About these data: all values are estimated by a machine-learned model of the named method and are neither calculated nor measured. Some random noise has been added.

ML-estimated HSE06 | the 1NN complex of a vacancy left by a missing Te atom with substitutional As on the Te site in zinc-blende ZnTe | neutral binding energy (referenced to the two isolated neutral defects, positive if pairing is favoured) | 2.01 eV
For a complex of Zr on the Zn sublattice and a single Zn vacancy at nearest-neighbour separation in zinc-blende ZnSe, the binding energy (drop in energy from two distant neutral defects to one neutral pair) at the ML-estimated HSE06 level of theory is 3.1 eV.
Q: What is the ML-estimated HSE06 binding energy for the 1NN complex of the Fe_Zn substitutional defect with the In-on-Zn substitution in ZnSe (F-43m) (remark: all defects neutral)? A: about 1.0 eV.
The ML-estimated HSE06 pair binding energy (energy of the isolated neutral defects minus that of the neutral pair) for the first-neighbour pair formed by Ta on the W sublattice and Ti at an interstitial site in bulk 2H-WSe2 is 1.5 eV.
